-- ML-estimated band gap of Ba$_7$In$_2$S$_6$Cl$_8$ is 3.67 eV
-- ML-estimated band gap of Rb$_6$Li$_2$Zn$_3$Ge$_9$Te$_{25}$ is 0.69 eV
-- ML-estimated bulk modulus K of Cd$_{2.99}$Y$_{0.01}$Sb$_{1.5}$Bi$_{0.5}$ is 50 GPa
-- ML-estimated θ_D of B$_4$Ca$_2$Tc$_5$ is 402 K
-- ML-estimated average atomic volume of In2MnH4O2F8 is 11.48 Å³
-- ML-estimated formation enthalpy of Er3As4 is -1.3 eV/atom
-- ML-estimated φ of Cs$_2$Tl$_6$PdSe$_3$Cl$_{22}$ is 5.33 electron-volts
-- ML-estimated θ_D of Ta$_5$Al is 279 K